Approximate values: calculated results with some random noise added.

If you need the E(solute at interface) − E(solute in bulk In0.5Ga0.5As) for substitutional Mg on the Al, Ga or In site at the In0.5Al0.5As/In0.5Ga0.5As(001) heterointerface (at a coverage of 1.44 × 10¹⁴ atoms cm⁻²), approximate DFT-HSE06 gives about 0.06 eV.
When S for Ge in the film (site 6, with 7 Ti and 2 Si as neighbours) at a contact of amorphous Ti0.62(Si,Ge)0.38 on Si0.5Ge0.5, sample 4 is treated with approximate r2SCAN (VASP, unrelaxed, k points: 2), the segregation energy with respect to a bulk site is -2.5 eV.
If approximate DFT-HSE06 is used for a pair made of aluminum incorporated on the gallium sublattice and fluorine incorporated on the oxygen sublattice in monoclinic Ga2O3, the resulting Eb (isolated defects minus complex) for neutral pair from neutral constituents is about 0.3 eV.
Using approximate r2SCAN+rVV10 with HSE06 band edges, we find that the conduction band lineup (BiClTe measured from GaS) for the 2D heterostructure BiClTe/GaS is -0.61 eV.
As for P63mc AlN(11-20) on Pnnm FeP2(010), the interfacial work of separation with approximate r2SCAN+rVV10 comes out at 1.6 J/m^2.
In the approximate DFT-r2SCAN description of the platinum–vacancy pair moving on the aluminum sublattice in Al (Fm-3m, fcc), the highest transition state energy for dopant hopping is about 1.0 eV.
For a Σ3(112) boundary in iridium containing an interstitial sulfur impurity at site 1, the ΔE_seg per defect at the approximate r2SCAN (VASP, on a learned potential's structure, coarse mesh) level of theory is about -0.69 eV.
Using approximate r2SCAN+rVV10 with HSE06 band edges, we find that the valence band lineup (BiTeCl measured from PbI2) for the 2D heterostructure PbI2/BiTeCl (remark: this method failed a lab check: barrier for holes) is about -0.52 eV.
